Machine-learning estimates, not calculations

formula & functional & remark & work of separation [J/m²] \\
\hline
Ba$_{3}$SnO(111) [Pm$\bar{3}$m]/NbRu(101) [P4/mmm] interface & ML-r2SCAN+rVV10 & - & 2.22 \\
Ga$_{2}$O$_{3}$(100) [C2/m]/RbDyS$_{2}$(10$\bar{1}$4) [R$\bar{3}$m] interface & ML-r2SCAN+rVV10 & - & 0.66 \\
Im-3m Fe(110) on Fm-3m HoTe(100) & ML-r2SCAN+rVV10 & - & 2 \\
Fm-3m LiF(100) on I4/m Ba2CaWO6(001) & ML-r2SCAN+rVV10 & - & 0.62 \\
Sn(101) [I4$_{1}$/amd]/RhSi(111) [P2$_{1}$3] interface & ML-r2SCAN+rVV10 & - & 2.58 \\
Ba$_{3}$SnO(100) [Pm$\bar{3}$m]/Ti$_{5}$Si$_{3}$(10$\bar{1}$0) [P6$_{3}$/mcm] interface & ML-r2SCAN+rVV10 & - & 1.92 \\
SrH$_{2}$(011) [Pnma]/SrZn$_{2}$As$_{2}$(10$\bar{1}$1) [P$\bar{3}$m1] interface & ML-r2SCAN+rVV10 & - & 0.79 \\
Y$_{3}$Ge$_{5}$(010) [Fdd2]/Nb(110) [Im$\bar{3}$m] interface & ML-r2SCAN+rVV10 & - & 2.97 \\
Fm-3m TbTe(100) on I4/mmm In(001) & ML-r2SCAN+rVV10 & - & 0.79 \\
Nb(110) on C54-structured TiSi$_{2}$(001) & ML-r2SCAN+rVV10 & this method has passed no lab check, and failed one on pairs that react & 4.27 \\
Fm-3m TaN(100) on Pm-3m Fe4N(100) & ML-r2SCAN+rVV10 & - & 3.15 \\
TaB$_{2}$(10$\bar{1}$2) [P6/mmm]/CuI(10$\bar{1}$0) [P6$_{3}$mc] interface & ML-r2SCAN+rVV10 & this method failed a lab check: work of separation & 1.52 \\
SrSnO$_{3}$(001) [Pnma]/LiZnP(110) [F$\bar{4}$3m] interface & ML-r2SCAN+rVV10 & - & 1.51 \\
SrMg(110) [Pm$\bar{3}$m]/MgB$_{2}$(10$\bar{1}$0) [P6/mmm] interface & ML-r2SCAN+rVV10 & - & 2.84 \\
Pd(001) on Al-terminated Ta$_{2}$AlC(0001) & ML-r2SCAN+rVV10 & this method has passed no lab check, and failed one on pairs that react & 5.27 \\
Im-3m Nb(110) on Fm-3m Li3Sb(111) & ML-r2SCAN+rVV10 & this method failed a lab check: work of separation & 1.25 \\
P63/mcm Sc5Si3(10-10) on Fm-3m Na2S(111) & ML-r2SCAN+rVV10 & this method failed a lab check: work of separation & 0.92 \\
Sr(10$\bar{1}$1) [P6$_{3}$/mmc]/AlB$_{2}$(0001) [P6/mmm] interface & ML-r2SCAN+rVV10 & - & 2.47 \\
ZrO$_{2}$(001) [P4$_{2}$/nmc]/MgSiN$_{2}$(010) [Pna2$_{1}$] interface & ML-r2SCAN+rVV10 & - & 3.11 \\
Pm-3m BaMoO3(100) on Fm-3m Li2O(111) & ML-r2SCAN+rVV10 & this method failed a lab check: work of separation & 1.47 \\
Na$_{2}$S(111) [Fm$\bar{3}$m]/AlF$_{3}$(0001) [R$\bar{3}$c] interface & ML-r2SCAN+rVV10 & - & 1.02 \\
Pt$_{6}$Si$_{5}$(001) [P2$_{1}$/m]/Bi(01$\bar{1}$2) [R$\bar{3}$m] interface & ML-r2SCAN+rVV10 & - & 1.6 \\
CsF(100) [Fm$\bar{3}$m]/Cu$_{2}$CdGeTe$_{4}$(001) [I$\bar{4}$2m] interface & ML-r2SCAN+rVV10 & - & 0.36 \\
CuNbO$_{3}$(110) [C2/m]/InSb(110) [F$\bar{4}$3m] interface & ML-r2SCAN+rVV10 & - & 0.65 \\
VRh$_{3}$(100) [Pm$\bar{3}$m]/FePt(101) [P4/mmm] interface & ML-r2SCAN+rVV10 & - & 4.72 \\
MgPSe$_{3}$(0001) [R$\bar{3}$]/AlTaO$_{4}$(001) [Pbcn] interface & ML-r2SCAN+rVV10 & - & 0.26 \\
Sr$_{2}$NBr(0001) [R$\bar{3}$m]/RbSmS$_{2}$(11$\bar{2}$0) [R$\bar{3}$m] interface & ML-r2SCAN+rVV10 & - & 0.52 \\
Cr(111) [Im$\bar{3}$m]/Ni$_{3}$Sn$_{4}$(20$\bar{1}$) [C2/m] interface & ML-r2SCAN+rVV10 & - & 3.57 \\
I-42d CdSnAs2(110) on Aea2 Si2CN4(100) & ML-r2SCAN+rVV10 & - & 0.81 \\
Bi(0001) on β-silicon nitride-structured Si$_{3}$N$_{4}$(0001) & ML-r2SCAN+rVV10 & this method failed its lab check & 0.49 \\
Fm-3m PtSn2(111) on R-3m Ba2NF(10-14) & ML-r2SCAN+rVV10 & this method failed a lab check: work of separation & 1.11 \\
YPt$_{3}$(100) [Pm$\bar{3}$m]/Ag(111) [Fm$\bar{3}$m] interface & ML-r2SCAN+rVV10 & - & 2.89 \\